This document contains no calculations or measurements, only machine-learned estimates of what each named method would give. Some random noise has been added.

Note that the estimated HSE06 E_b (energy cost of separating the pair) for neutral defects for Ni on Ge's site next to vanadium on Ge's site in zinc-blende SiGe (F-43m, an ordered alloy) is 1.1 eV.
Property: binding energy for neutral pair from neutral constituents (positive means attraction); system: Al on Si's site next to H on Ge's site in zinc-blende SiGe (F-43m, an ordered alloy); estimated HSE06 value: 1.64 eV.
Within the estimated HSE06 approximation, the pair binding energy (positive if bound) for neutral defects for H on Si's site next to interstitial Hf in zinc-blende SiGe (F-43m, an ordered alloy) takes the value 3.22 eV.
Property: total binding energy; system: a monovacancy with three Bi and one Se substituted in its first shell in diamond-cubic Ge (Fd-3m) (remark: all defects neutral); estimated HSE06 value: about 6.8 eV.
Applied to Ga on Ge's site next to Si on Ge's site in diamond-cubic Ge (Fd-3m), estimated HSE06 gives the binding energy (positive if they attract) (between neutral defects) as about -0.1 eV.
Result for the vacancy-dopant cluster Se2V in Ge (germanium) with one Li atom in an interstitial position attached, estimated HSE06 level, interstitial detachment energy (cost of moving the added interstitial far from the cluster, all species neutral): 2.02 eV.
System: interstitial F next to interstitial S in diamond cubic Si (Fd-3m); functional: estimated HSE06; binding energy for neutral defects (energy released on pairing): 1.5 eV.
Modelling the Fe$_\text{i}$–B$_\text{Ge}$ complex in zinc-blende Si$_{0.5}$Ge$_{0.5}$ (F-43m, #216, compositionally ordered alloy) with estimated HSE06, one finds that the complex binding energy (energy cost of separating the pair) for neutral defects is 1.3 eV.
[estimated HSE06] The sequential binding energy (energy with which the preformed neutral cluster holds one further neutral interstitial) for the C interstitial bound to a dopant-vacancy complex of composition BiV in elemental silicon (Si) is 4.9 eV.
The estimated HSE06 result for the attachment energy (one extra neutral interstitial joining a neutral cluster, positive if bound) of the Cr interstitial added to a vacant site bordered by two Ga in substitutional positions in Si-I is 1.9 eV.
What does estimated HSE06 give for the pairing energy (positive if bound) for neutral pair from neutral constituents of the La–Li complex (La$_{\mathrm{Ge}}$–Li$_{\mathrm{i}}$) in Ge? 2.09 eV.
